| compound | symmetry | functional | rigidity modulus [GPa] |
|---|---|---|---|
| La-Ga-Al compound LaGa₂Al | P-3m1 | ML-DFT (r2SCAN) | 42.5 |
| beryllium ruthenium gallium germanide Be₃RuGa₃Ge₂ | P-62m | ML-DFT (r2SCAN) | 42.9 |
| HoSbTe3 | R-3m | ML-DFT (r2SCAN) | 13.6 |
| La-Ag-Ga compound La₆AgGa | I4/mmm | ML-DFT (r2SCAN) | 18.1 |
| gold ruthenium oxide AuRu₁₁O₄₈ | P1 | ML-r²SCAN+rVV10 | 8.9 |
| Ba₂Sc₂B₄O₁₁ | P-1 | ML-DFT (r2SCAN) | 40.3 |
| cobalt copper aluminum germanide Co₂₁Cu₆Al₂₅Ge₂ | R-3m | ML-DFT (r2SCAN) | 99 |
| Mn-Co-Ru-Al compound MnCoRuAl | F-43m | ML-DFT-PBEsol | 117 |
| Sc10Sn3Te3 | P-62m | ML-DFT (r2SCAN) | 44.8 |
| ordered Hf₀.₇₅Ti₀.₂₅O₂ | I-42m | ML-DFT (r2SCAN) | 57 |
| MgSiNi4Pt13 | P4/mmm | ML-DFT (r2SCAN) | 86 |
| Sc₃La₈P₄S₇ | C2 | ML-r²SCAN+rVV10 | 48.5 |
| Ge₂Te₈IrAu | Imma | ML-r²SCAN+rVV10 | 24.0 |
| erbium sulfide Er₅S₄ | I4/m | ML-DFT-PBEsol | 38.9 |
| AlOsO4 | I41md | ML-DFT (r2SCAN) | 121 |
| Dy-Hg compound DyHg₂ | P6/mmm | ML-DFT (r2SCAN) | 34.4 |